## Nb2Te3S (#156)
ML-HSE06 hybrid DFT results
estimated band gap: 0.00 eV

## Na2HgZnBr4 (#121), at 300 kelvin
ML-r2SCAN meta-GGA results
isotopically pure lattice thermal conductivity: 0.37 W/(m K)

## CuInGeSe4 (#82), Cr replacing In
ML-DD-RSH-CAM results
remark: further charges may be stable
transition level above valence band (0/-1): 1.03 eV

## amorphous Si86Ca14 oxynitride with 15% N
ML-r²SCAN+rVV10 results
remark: a learned potential made the glass
Young's modulus: 85 GPa

## Na4Li2La3Y3Se12 (#12), temperature: 300
ML-r²SCAN+rVV10 results
mean lattice thermal conductivity with one isotope of each element at 300 K by the Boltzmann equation in r2SCAN: 1.63 W/(m K)

## Hf6PdC2 (#189)
ML-PBEsol + spin-orbit coupling results
phonon-limited resistivity at 300 K: 72 μΩ cm

## Mn2IrRb6 (#162)
ML-r²SCAN+rVV10 results
bulk modulus: 9.6 GPa

## BaCaO2 (Pnma), N on O's site
ML-HSE06 hybrid DFT results
remark: further charges may be stable
transition level above valence band (+1/0): 1.07 eV

## Ca12MgGe3Te15Se (#162)
ML-r²SCAN+rVV10 results
shear modulus: 28.5 GPa

## crystalline IrW on amorphous Al2O3 with 7 O/nm² between them
ML-r2SCAN meta-GGA results
remark: a learned potential made the glass
unrelaxed work of separation: 1.71 J/m²

## amorphous ITZO (In:Zn:Sn = 74:16:10)
ML-r²SCAN+rVV10 results
remark: a learned potential made the glass
formation energy: -1.74 eV/atom

## RbNbSi3O9 (#188)
ML-r²SCANh results
formation energy: -2.99 eV/atom

## Zr5NiSb9 (#85)
ML-r2SCAN meta-GGA results
estimated band gap: 0.00 eV

## NiRu3As4 (Pm), (10-1) surface
ML-r2SCAN meta-GGA results
work function: 4.96 eV

## (1-12)-oriented Ge8Se7S surface (#2), from the bulk band edges
ML-r²SCAN+rVV10 results
ionization energy: 5.22 eV

## 4H-SiC with a Ta0.8P0.2O2.5 overlayer
ML-r²SCAN with hybrid band edges results
remark: a learned potential made the glass; this method failed a lab check
electron barrier: 0.71 eV

## ZrCo2B2O (#139)
ML-r2SCAN meta-GGA results
estimated band gap: 0.00 eV

## (100)-oriented Ba2Ru3O8 surface (#12)
ML-r2SCAN meta-GGA results
ionization energy: 1.42 eV

## C11H9N3O (#2)
ML-r²SCAN+rVV10 results
bulk modulus: 13.7 GPa

## P63/mmc WS2(0001) on I4/mmm XeF2(101)
ML-r²SCAN+rVV10 with HSE06 band edges results
valence offset (film less substrate): 3.07 eV

## ZnSnO3 (zinc metastannate) (#15)
ML-r2SCAN meta-GGA results
bulk modulus: 152 GPa

## (001)-oriented Cu3Bi surface (#59)
an ML model of the study of adsorption in HSE06 (starting from r²SCAN+rVV10's structures) results
adsorption energy of CO by HSE06: -0.39 eV

## MgTiO3(01-12)/GaAs(110) junction
ML-r²SCAN+rVV10 with HSE06 band edges results
valence offset (film less substrate): -3.49 eV

## amorphous silicon-antimony-tellurium-selenium (11 at.% Si, 29 at.% Sb, 29 at.% Te and 31 at.% Se)
ML-r²SCAN+D3 results
remark: a learned potential made the glass
formation energy: -0.14 eV/atom